Estimates for ideal, clean interfaces

[ML-r²SCAN+rVV10] P21/m MoTe2(001) on Pm-3m YMg(111): ideal work of separation = 1.55 J/m^2
[ML-r²SCAN+rVV10] Fm-3m TaN(100) on Fd-3m LiZn(100): ideal work of separation = 2.1 J/m^2
[ML-r²SCAN+rVV10] ErSb(100) [Fm-3m] grown on YH2(111) [Fm-3m]: ideal work of separation = 1.35 J/m^2
[ML-r²SCAN+rVV10] NaBr(100) [Fm-3m] grown on ZrOS(100) [P213]: ideal work of separation = 0.84 J/m^2
[ML-r²SCAN+rVV10] TaAs2(20-1) [C2/m] grown on NbN(10-11) [P-6m2]: ideal work of separation = 3.36 J/m^2
[ML-r²SCAN+rVV10] CaTiO3(001) [Pnma] grown on InGaSb2(100) [P-4m2] [zincblende (110)]: ideal work of separation = 0.53 J/m^2
[ML-r²SCAN+rVV10] NiGe(001) [Pnma] grown on Pd(110) [Fm-3m]: ideal work of separation = 4.01 J/m^2
[ML-r²SCAN+rVV10] I4/mmm Pa(101) on P63/mmc WSe2(0001) (remark: this method failed a lab check: work of separation): ideal work of separation = 1.27 J/m^2
[ML-r²SCAN+rVV10] VIr3(111) [Pm-3m] grown on ZrGe2(010) [Cmcm]: ideal work of separation = 3.84 J/m^2
[ML-r²SCAN+rVV10] Fm-3m MgS(100) on Pnma GeS(001): ideal work of separation = 0.35 J/m^2
[ML-r²SCAN+rVV10] Sb2S3(100) [Pnma] grown on Sr3BiN(100) [Pm-3m]: ideal work of separation = 1.04 J/m^2
[ML-r²SCAN+rVV10] Sn(100) deposited on rock salt-type LiCl(001) (remark: this method failed a lab check: a work of adhesion's change between two substrates): ideal work of separation = 0.28 J/m^2